Output of a DFT surrogate for real and hypothetical materials:

When a film of Mg(0001) on NaTaO3(120) is calculated with ML-r2SCAN+rVV10 (remark: this method failed a lab check), the work of separation is 0.8 J/m². When the Y5Si3/GaN(000-1) contact is calculated with ML-r2SCAN, the interface energy is 0.3 J/m². When β-Al1.25In0.5Ga0.25O3/β-Al0.5Ga1.5O3, pseudomorphic on β-Al1.25In0.25Ga0.5O3(−201) is calculated with an ML model of a dielectric-dependent hybrid + spin-orbit coupling (remark: this method failed a lab check), the hole barrier from the first layer into the second is 0.2 eV. We ran ML-HSE06 on orthorhombic Tm2Si4S2O9 [P222_1] and found that its electronic permittivity is 3.2. We ran an ML model of a dielectric-dependent hybrid + spin-orbit coupling on YAl0.5In0.5O3/LaGaO3, pseudomorphic on K0.5Ag0.5NbO3(001) (remark: this method failed a lab check) and found that its electron barrier from the first layer into the second is -0.4 eV. When tetragonal V3Ge [I-4] is calculated with ML-r2SCAN (remark: without LO-TO splitting), the highest zone-center phonon frequency is 340 cm-1. When orthorhombic Ac5P4S [Immm] is calculated with ML-r2SCAN+rVV10, the predicted band gap is 0.0 eV. When tetragonal Pd2Sn4Hf3O18 [P4_2/mnm] is calculated with ML-r2SCAN+U (remark: without LO-TO splitting), the highest zone-center phonon frequency is 795 cm-1. We ran ML-r2SCAN with HSE06 band edges on Cd_Li in tetragonal GaCd2LiS4 [I-42m] (remark: further charges may be stable) and found that its transition level above valence band (+1/0) is 2.9 eV. When orthorhombic Gd3BO6 [Pnma] is calculated with ML-HSE06, the predicted band gap is 5.8 eV. We ran ML-r2SCAN on the (100) surface of Zn2PN3 [Cmc21] (from the bulk band edges) and found that its ionization energy is 5.4 eV. We ran ML-r2SCAN on tetragonal CdZn2Nb2Ti3Y4O3 [P4/nmm] and found that its bulk modulus is 112 GPa. We ran ML-r2SCAN on orthorhombic Rh4HfSi2 [Pnma] and found that its bulk modulus is 227 GPa. We ran ML-r2SCAN on the cubic IrBaSb (110) surface [P2_13] and found that its adsorption energy of O by r2SCAN is -0.8 eV. We ran ML-r2SCAN on V_Se[0] in trigonal B5Sb3Se3 [P31m] (selenium chemical potential at its upper limit) and found that its formation energy is 3.8 eV. When the YS/N-terminated diamond(110) contact is calculated with ML-r2SCAN with HSE06 band edges (remark: this method failed a lab check), the electron barrier is 2.4 eV. We ran ML-HSE06 on trigonal ScCu3O6 [P3m1] and found that its electronic permittivity is 10. We ran ML-r2SCAN with HSE06 band edges on the Sc5Sn3/AlGaN2(0001) contact (remark: this method failed a lab check) and found that its electron barrier is 1.3 eV. When rhombohedral Fe12P5 [R32] is calculated with ML-HSE06, the predicted band gap is 0.0 eV. When tetragonal Sr4As2O [I4/mmm] is calculated with ML-r2SCAN+rVV10 (remark: without LO-TO splitting), the highest zone-center phonon frequency is 363 cm-1. We ran ML-r2SCAN on the tetragonal Zn2VGe (111) surface [P4/mmm] and found that its work function is 4.5 eV. We ran ML-r2SCAN on the (01-11) surface of Ce2ZrO6 [P-3m1] and found that its surface energy is 0.9 J/m2. We ran ML-vdW-DF3-opt2 on Li3Bi2PuS6 [C2/c] and found that its formation energy is -1.1 eV/atom. We ran ML-r2SCAN with HSE06's shift on amorphous Sn36As21Se43 (remark: a learned potential made the glass; this method failed a lab check) and found that its predicted Tauc gap is 0.7 eV.